Crystal, Space group, Method, Result
vanadium(110) coating on potassium chloride (001), -, ML-r2SCAN+rVV10 with HSE06 band edges, Schottky barrier height for electrons 1.43 eV
Ba3ScBiSb2, #12, ML-rev-vdW-DF2, enthalpy of formation -0.99 eV/atom